Within ML-r2SCAN, Li6MgAlCu3O7 (P-4) is found to have a shear modulus of 44.4 GPa.

Within ML-r2SCAN, Cs4K4HBr (P-3m1, No. 164) is found to have a shear modulus of 3.60 GPa.

Within ML-PBEsol, Be9S6N2 (P63/mmc) is found to have a shear modulus of 77 GPa.

Within ML-r2SCAN, uranyl selenate (P-1, No. 2) is found to have a shear modulus of 16.9 GPa.

dicalcium silicate (Pnma, No. 62) was studied in ML-r2SCAN+rVV10, where its shear modulus equals 51 GPa.

Within ML-r2SCAN, TiV2Cr (Fm-3m) is found to have a shear modulus of 42.5 GPa.

Within ML-r2SCAN, Zr3Cu2 (P4/mmm, No. 123) is found to have a shear modulus of 42.7 GPa.

Within ML-r2SCAN, MgZr3Al2 (P63/mmc, No. 194) is found to have a shear modulus of 55 GPa.

TiCr2Mn (P4/nmm, No. 129) was studied in ML-r2SCAN, where its shear modulus equals 72 GPa.

Within ML-r2SCAN, SnSiS2F (P4/mmm, No. 123) is found to have a shear modulus of 24.9 GPa.

Nd7B8O3 (R-3m, No. 166) was studied in ML-r2SCAN, where its shear modulus equals 88 GPa.

TaAs4 (C2/c) was studied in ML-r2SCAN+rVV10, where its shear modulus equals 51 GPa.

Within ML-r2SCAN+rVV10, Zn2TeO (I-42d) is found to have a shear modulus of 27.8 GPa.

Within ML-r2SCAN+rVV10, Sc4Ni7Ge6 (Im-3m, No. 229) is found to have a shear modulus of 86 GPa.

Cd2TeI3 (P21/c, No. 14) was studied in ML-r2SCAN, where its shear modulus equals 6.4 GPa.

Within ML-r2SCAN, ZrTe7Se8O32 (P1, No. 1) is found to have a shear modulus of 21.0 GPa.